Machine-learning estimates, not calculations

P63/mmc Hf2S(0001) on Pm-3m HoTl(111)
functional: surrogate r2SCAN+rVV10
work of separation: 2.7 J/m2